Rough figures, taken from calculations and perturbed at random

Compound	Case	Theory	Remark	Ε(-1/-2) referenced to the valence band edge [eV]
monoclinic HfO2	single F atom replacing O adjacent to the Ca-on-Hf substitution	approximate HSE06	at or just beyond a band edge in HSE06	5.39